Surrogate-model predictions

Crystal & Theory & Remark & Work of separation W_sep [J m⁻²] \\
\hline
Yb(100) on a Sr2NI(11-20) substrate & ML-predicted r²SCAN+rVV10 & this method failed a lab check: work of separation & 0.8 \\
ZrGe(010) on a PtCoO2(0001) substrate & ML-predicted r²SCAN+rVV10 & - & 5.4 \\